Machine-learning estimates, not calculations

| formula | symmetry | case | functional | result |
|---|---|---|---|---|
| wurtzite zinc(II) oxide | - | F(O)–Mn(i) pair | surrogate HSE06 | complex binding energy for Fermi energy at mid-gap (> 0 is attractive) -0.84 eV |
| wurtzite gallium(III) nitride | - | Na(Ga)–N(i) pair | ML-HSE06 | complex binding energy for (Na(Ga)–N(i))^+1 formed from Na(Ga)^0 + N(i)^+1 (> 0 is attractive) 2.88 eV |
| hafnia | Pca21 | Ca(Hf)–Sr(Hf) pair | ML-HSE06 | complex binding energy for (Ca(Hf)–Sr(Hf))^-2 formed from Ca(Hf)^-2 + Sr(Hf)^0 (> 0 is attractive) 0.65 eV |
| zinc telluride | F-43m | C(Te)–C(Te) pair | estimated HSE06 | complex binding energy for (C(Te)–C(Te))^-4 formed from C(Te)^-2 + C(Te)^-2 (> 0 is attractive) -1.1 eV |
| bixbyite indium(III) oxide | - | Si(In)–H(i) pair | surrogate HSE06 | complex binding energy for (Si(In)–H(i))^+2 formed from Si(In)^+1 + H(i)^+1 (> 0 is attractive) 0.3 eV |
| α-quartz silicon dioxide | P3221 | K(i)–O(i) pair | ML-HSE06 | complex binding energy for neutral pair from neutral constituents (> 0 is attractive) 5.04 eV |
| hafnon (hafnium orthosilicate) | - | Cd(Hf)–La(Hf) pair | ML-HSE06 | complex binding energy for neutral pair from neutral constituents (> 0 is attractive) 0.51 eV |
| IGZO | P2/m | Hf(In)–La(Zn) pair, ordered alloy phase | ML-HSE06 | complex binding energy for Fermi energy at the valence band edge (> 0 is attractive) -0.08 eV |